Estimates, from a fitted model

# ML-estimated formation enthalpy per atom [eV/at.]; ML-estimated Debye θ [K]; ML-estimated thermal conductivity [W/mK]; ML-estimated volume per atom [Å³]; ML-estimated highest Γ-point phonon frequency [cm⁻¹]
HfGe3 -0.43 360 22 17.7 236
BiF4 -2.06 230 1.5 15.0 568
SiO -2.12 520 16 15.6 870
Na2Cd3C2O7 -1.58 340 1.7 12.6 1329
MgH2I2S -0.75 160 1.2 25 1988
orthorhombic Ce2GaN3 (Immm) -1.46 410 3.9 14.5 615
Sn3Cu -0.04 210 40 23 164
Gd8Ag3 -0.18 170 4.6 29 128
LiRh3 -0.11 400 54 13.4 316
rhombohedral Bi3O4 (R-3m) -1.20 220 1.4 16.9 559
CaHF -2.46 520 5.0 13.2 884
Zr6CdAgN9 -1.43 470 4.4 12.8 701
KYbAgAsO5 -2.12 300 2.5 14.6 845
BaMnS2Se3Ti -1.38 210 0.9 25 405
LuFO -4.18 380 5.7 12.6 553
SrMg(CO3)2 -2.43 490 3.1 11.3 1472
BIS -0.30 160 4.4 28 1065
ZrC0.33O0.67 -2.35 520 25 12.6 560
Ni(SbS2)2 -0.37 220 1.5 22 354
Na3AgTe2 -0.84 180 0.9 29 181
cubic Ni2MnSi (Fm-3m) -0.44 350 27 11.6 298
LaClF6 -2.35 210 1.0 15.9 752
LiBBr4 -1.03 140 1.1 28 682
KH2O3N -0.89 260 1.2 13.0 2553